These calculated values have been blurred a little, so none is exact

{"compound": "HfO2", "space_group": "Pca21", "system": "Sc on Hf's site next to Sr on Hf's site", "method": "approximate HSE", "transition level above valence band (-1/-3) [eV]": 2.02}